ML-r2SCAN+rVV10 with HSE06 band edges predicts that 1L GaTe/NiTe2 (remark: this method failed a lab check) has a barrier height ΦBn of 0.9 eV.
ML-DFT-r2SCAN gives tetragonal Sr2GdCu2RuO8 (P4/mmm, no. 123) a predicted VBM–CBM gap of 0.0 eV.
ML-r2SCAN+rVV10 gives Ag2WSe4 (2L) (remark: this method failed a lab check) a reversible work of separation per unit interface area of 0.27 J/m2.
ML-DFT-HSE06 predicts that amorphous As44La37Sr19 oxide (remark: a learned potential made the glass) has a predicted band gap including tail states of 4.9 eV.
ML-DFT-r2SCAN predicts that orthorhombic ScMgRh (Cmcm, no. 63) has an intraband plasma frequency of 4.1 eV.
ML-r2SCAN+rVV10 with HSE06 band edges gives a film of OsAs2(010) on MoSe2(0001) a VBO (OsAs2 − MoSe2) of -0.4 eV.
ML-r2SCAN+rVV10 gives melt-quenched amorphous ZrO2-HfO2-WO3 (34 mol% HfO2 and 25 mol% WO3, balance ZrO2) (remark: a learned potential made the glass) a modulus of elasticity of 99 GPa.
ML-DFT-r2SCAN gives Mo12Ni17 (R3m) a B0 of 258 GPa.
ML-DFT-r2SCAN gives triclinic Ba2NbO2F5 (P-1, no. 2) a shear modulus of 27 GPa.
ML-DFT-r2SCAN predicts that tetragonal MnC2O6 (P42/mnm, no. 136) has a predicted VBM–CBM gap of 1.1 eV.
ML-DFT-r2SCAN gives orthorhombic TaBe4Pd (Fmm2, no. 42) an orientation-averaged linear expansion coefficient α(300 K) of 9 ×10⁻⁶ K⁻¹.
ML-DFT-r2SCAN gives a-Al2O3 with a crystalline Ca3TaN4 overlayer, with 2 O/nm² at the interface (remark: a learned potential made the glass; this method failed a lab check) an effective metal work function of 3.6 eV.
ML-DFT-r2SCAN gives CoPt5Ga4 (P4/mmm) an intraband plasma frequency of 5.6 eV.
ML-r2SCAN with HSE06 band edges gives Ni2B on Si(001) (remark: this method failed a lab check) a barrier height ΦBn of 0.6 eV.
ML-DFT-r2SCAN predicts that triclinic KGaGe3O8 (P1, no. 1) has an electron effective mass of 0.4 m0.
ML-DFT-HSE06 predicts that amorphous La80Si18Ti2 oxide (remark: a learned potential made the glass) has a predicted band gap including tail states of 5.1 eV.
ML-DFT-r2SCAN gives hexagonal Ti6OsAs2 (P-62m, no. 189) a B0 of 154 GPa.
ML-r2SCAN+rVV10 with HSE06 band edges gives Ag3PS4(010) covered by NiGe(001) (remark: this method failed a lab check) a barrier height ΦBn of 1.2 eV.
ML-DFT-r2SCAN predicts that rhombohedral Ba3Th3Cu6Sb8 (R3, no. 146) has a static dielectric constant κ of 28.
ML-DD-RSH-CAM gives interstitial oxygen in orthorhombic Li2SnO3 (Immm, no. 71) (remark: further charges may be stable) a charge-state transition level (+/0) referenced to the VBM of 2.5 eV.
ML-r2SCAN with HSE06 band edges predicts that the Er2Pt/AlGaN2(0001) contact (remark: this method failed a lab check; 4f levels left out) has a barrier height ΦBn of 1.2 eV.
ML-r2SCAN+rVV10 predicts that the (101) surface of NaAlGeSe4 (I-4) has an ionization energy of 5.6 eV.
ML-DFT-r2SCAN predicts that rhombohedral Tl2Sn4O11 (R-3c, no. 167) has a formation energy of -1.5 eV per atom.
ML-DFT-r2SCAN predicts that cubic TaMnFeGe (F-43m, no. 216) has a B0 of 259 GPa.
ML-r2SCAN+rVV10 gives monoclinic Cs4P2S6 (P21/c, no. 14) a shear modulus of 7 GPa.
ML-r2SCAN+U gives the (10-1) surface of Mn(VO4)F (P-1) (from the bulk band edges) an ionization energy of 8.3 eV.
ML-DFT-r2SCAN gives the (130) facet of orthorhombic Ba2ZnSb2 (Ibam, no. 72) a surface energy σ of 0.4 J/m2.
ML-DFT-r2SCAN gives Rh3Bi2S2 (C2/m) an intraband plasma frequency of 2.7 eV.
ML-DFT-HSE06 predicts that orthorhombic C8H24AuIP2 (Cmcm, no. 63) has a predicted VBM–CBM gap of 4.2 eV.
ML-r2SCAN with hybrid band edges gives amorphous Al0.8Dy0.2Se1.5 on InGaSb2 (remark: a learned potential made the glass; this method failed a lab check; 4f levels left out) a ΔEc (Al0.8Dy0.2Se1.5 relative to InGaSb2) of 2.3 eV.
ML-r2SCAN with HSE06's shift predicts that amorphous Si67Zr14Ga10Al9 oxide (remark: a learned potential made the glass; this method failed a lab check) has a predicted Tauc optical gap of 5.9 eV.
ML-DFT-r2SCAN predicts that monoclinic Cr5Ru4Pt5Rh5 (C2/m, no. 12) has an intraband plasma frequency of 3.6 eV.